formula  functional  ωp [eV]
G-phase Fe6Ni16Si7  ML-DFT (r2SCAN)  2.26